Surrogate-model predictions

With ML-predicted HSE06, we obtain for the In-on-Hf substitution in the first coordination shell of As occupying one Hf site in monoclinic HfO2 (space group P21/c) (remark: shallow levels aren't counted) a thermodynamic -2/-4 level above the valence band of 5.04 eV. With estimated HSE06, we obtain for the Cl_C substitutional defect in the first coordination shell of substitutional Mg on the C site in 4H-SiC (remark: shallow levels aren't counted) a ε(+1/0) above the valence band maximum of 2.52 eV. Calculations on the B-on-Ti substitution directly beside substitutional Zn on the Ti site in rutile TiO2 with estimated HSE06 (remark: shallow levels aren't counted) yield a transition level above valence band (0/-1) of 0.63 eV. Calculations on one Na atom in an interstitial position and one Pd atom in place of a host Si atom on neighbouring sites in diamond cubic Si (space group Fd-3m) with ML-predicted HSE06 (remark: shallow levels aren't counted) yield a location of ε(0/-1) above the valence band edge of 0.94 eV. With ML-predicted HSE06, we obtain for a nearest-neighbor pair of an Y_Ga substitution and Li in place of one Ga atom in α-GaN (remark: shallow levels aren't counted) a transition level above valence band (+1/0) of 0.11 eV. With ML-HSE06, we obtain for Mn substituting for Al next to an O atom at an interstitial site in wurtzite AlN (remark: shallow levels aren't counted) a transition level above valence band (-2/-3) of 4.11 eV. Calculations on interstitial C next to interstitial F in monoclinic ZrO2 (space group P21/c) with ML-estimated HSE06 (remark: shallow levels aren't counted) yield a +1/0 level, VBM-referenced of 3.03 eV. Calculations on the Cd_C-Ge_C pair in C (space group Fd-3m) with estimated HSE06 (remark: shallow levels aren't counted) yield a transition level above valence band (-1/-2) of 4.37 eV. With ML-predicted HSE06, we obtain for the Li_Be-Si_Be complex in wurtzite BeO (remark: shallow levels aren't counted) a thermodynamic charge transition level (+1/-1) from the valence band of 6.9 eV. Calculations on a Si_Al substitution beside substitutional Si on the Al sublattice in α-Al2O3 with ML-estimated HSE06 (remark: shallow levels aren't counted) yield a +2/0 thermodynamic level (from VBM) of 6.29 eV. Calculations on the nearest-neighbour configuration of a vacancy left by a missing F atom and Ta substituting for Ca in fluorite CaF2 with ML-estimated HSE06 (remark: shallow levels aren't counted) yield a thermodynamic charge transition level (+3/+2) from the valence band of 4.59 eV. With ML-hybrid DFT (HSE06), we obtain for vanadium in an interstitial position neighboring hydrogen in an interstitial position in beta-gallium(III) oxide (space group C2/m) (remark: shallow levels aren't counted) a (2+/3+) level relative to the valence band maximum of 2.73 eV.